Machine-learning estimates for possibly hypothetical materials:

ML-r2SCAN+rVV10 with HSE06 band edges gives the TiC(100)/arsenene monolayer contact (remark: this method failed a lab check) a barrier height Φ_Bn of 0.7 eV.

ML-r2SCAN+rVV10 with HSE06 band edges predicts that the Re(0001)/SnS monolayer contact (remark: this method failed a lab check) has a barrier height Φ_Bn of 0.9 eV.

ML-r2SCAN+rVV10 with HSE06 band edges predicts that the Sn(101)/GeS monolayer contact (remark: this method failed a lab check) has a barrier height Φ_Bn of 1.0 eV.

ML-r2SCAN+rVV10 with HSE06 band edges gives the NbC(100)/GaSe monolayer contact (remark: this method failed a lab check) a barrier height Φ_Bn of 0.4 eV.